Learned estimates of DFT results for real and hypothetical materials (not first-principles results)

We ran ML-hybrid DFT (HSE06) on triclinic SrPr2Al3NO11 in P1 and found that its optical dielectric constant is 3.52.
When the (001) surface of monoclinic Ni12BeB3 in Pm is calculated with ML-r²SCAN+rVV10, the E_vac − E_F is 5.00 eV.
We ran ML-r²SCAN+rVV10 with HSE06 band edges on CaTiO3(001) with a Pd(001) overlayer and found that its Φ_Bn is 0.73 eV.
We ran ML-r²SCAN+rVV10 on SiSbO3(AsO4) in P21 and found that its m_e* is 0.53 m_0.
When orthorhombic Y3Pd3In8 in Immm is calculated with ML-DFT (r2SCAN), the bulk modulus B_0 is 81 GPa.
When glassy ZrMgOx (Zr:Mg = 78:22) is calculated with ML-r²SCAN+rVV10 (remark: a learned potential made the glass), the formation energy per atom is -3.55 eV atom⁻¹.
When platinum containing dissolved cadmium at 400 kelvin is calculated with ML-DFT (r2SCAN), the ΔG_seg (bulk → GB) is -0.23 eV.
We ran ML-r²SCAN+rVV10 on zircon-type TbAsO4(100) deposited on orthorhombic LaOS(110), fit 2 (remark: this method failed a lab check) and found that its work of separation (WoS) is 0.76 J/m².
When the rhombohedral KErS2(0001)/cubic Li2Te(111) interface is calculated with ML-r²SCAN+rVV10 with HSE06 band edges (remark: 4f levels left out), the VBO (KErS2 relative to Li2Te) is 0.18 eV.
We ran ML-DFT (r2SCAN) on the (20-1) surface of monoclinic CrN in Cm and found that its specific surface energy is 1.85 J/m².
When cubic ordered ZnTe0.875S0.125 in F-43m is calculated with ML-r²SCAN+rVV10, the m_e* is 0.135 m_0.
We ran ML-hybrid DFT (HSE06) on the (11-1) surface of monoclinic Ag2Cr2O7 in C2/m (from the bulk band edges) and found that its ionization potential is 7.51 eV.
When Zn4ZrN4 in C2/c is calculated with ML-DFT (r2SCAN), the predicted band gap is 1.21 eV.
We ran ML-DFT (r2SCAN) on orthorhombic CaAuAlO4 in P2_12_12_1 and found that its m_e* is 2.28 m_0.
When Sr2CaSn6Bi6 in P2 is calculated with ML-DFT (r2SCAN), the ħω_p is 2.66 eV.
We ran ML-r²SCAN with HSE06 band edges on a Ti dopant on a Hf site in monoclinic HfGe2O6 in C2/c (in the growth that favours it most) (remark: further charges may be stable) and found that its formation energy (E_F = E_g/2) is 0.66 eV.
We ran ML-r²SCAN with HSE06 band edges on Ti on Ga's site in GaAlN2 in P3m1 (in the growth that favours it most) (remark: further charges may be stable) and found that its formation energy (E_F = E_g/2) is 0.83 eV.
When the Zn0.6Dy0.4O0.87N0.22/SiGe heterojunction is calculated with ML-r²SCAN with hybrid band edges (remark: a learned potential made the glass; this method failed a lab check; 4f levels left out), the CBO (Zn0.6Dy0.4O0.87N0.22 relative to SiGe) is 0.48 eV.
We ran ML-DFT (r2SCAN) on the (111) surface of cubic CuInGa in F-43m and found that its specific surface energy is 0.79 J/m².
We ran ML-DFT (r2SCAN) on a crystalline WZrC2 electrode on Al2O3 (remark: a learned potential made the glass) and found that its unrelaxed work of separation is 1.44 J/m².
We ran ML-DFT (r2SCAN) on tetragonal Ba2La2AlZnGa6 in P-4m2 and found that its bulk modulus B_0 is 49.4 GPa.
When glassy Al-Si-O-N (cation ratio Al:Si = 62:38, N/(N+O) = 0.33) is calculated with ML-DFT (r2SCAN) (remark: a learned potential made the glass), the static dielectric constant is 8.1.
We ran ML-DFT (r2SCAN) on amorphous La75Mg25 oxynitride with 17% N (remark: a learned potential made the glass) and found that its static dielectric constant is 25.4.
When trigonal Al2TeS2 in P-3m1 is calculated with ML-r²SCAN+rVV10, the effective mass of holes is 0.86 m_0.
When glassy TiNbOx (Ti:Nb = 90:10) is calculated with ML-r²SCAN+rVV10 (remark: a learned potential made the glass), the modulus of elasticity in tension is 119 GPa.
We ran ML-r²SCAN+rVV10 on tetragonal Pb2ZrTiO6(110) [perovskite (100)] deposited on tetragonal ZnSnAs2(110) (remark: this method failed a lab check) and found that its work of separation (WoS) is 0.72 J/m².
We ran an ML model of a learned potential on glassy Ga–Ge–Sb–Te–Se (17 at.% Ga, 13 at.% Ge, 14 at.% Sb, 17 at.% Te and 39 at.% Se) and found that its mass density ρ_m is 5.07 g/cm^3.
When the InP0.375As0.625/Ga0.5625Al0.4375As heterojunction, strained to Zn0.625Cd0.375Se (001) is calculated with ML-HSE06 + SOC (remark: this method failed a lab check), the CBO (Al0.4375Ga0.5625As relative to InAs0.625P0.375) is 0.73 eV.
When one boron and one tantalum atom with their lattice sites swapped in monoclinic Ta4B3 in C2/c (charge: 0) is calculated with ML-DFT (r2SCAN), the energy cost of swapping two nearby atoms is 9.66 eV.
When monoclinic SrSnSiS4 in P2_1/m is calculated with ML-r²SCAN+rVV10, the average lattice thermal conductivity κ_L at room temperature without isotope scattering (Boltzmann transport equation, r2SCAN) is 0.94 W/(m K).
We ran ML-DFT (r2SCAN) on Zr2CrGe3B3 in P4 and found that its intrinsic resistivity at 300 K is 44.5 μΩ cm.
We ran ML-r²SCAN+rVV10 on glassy SiMgAlOx (Si:Mg:Al = 42:37:21) (remark: a learned potential made the glass) and found that its material density is 2.77 g/cm^3.